Neural-network predictions (not simulated directly):

- Sc6AgZn5 [Cmmm, orthorhombic]: ML-r2SCAN predicted band gap 0.0 eV
- Ca4BiSbO [I4mm, tetragonal]: ML-r²SCAN+U+rVV10 predicted band gap 1.3 eV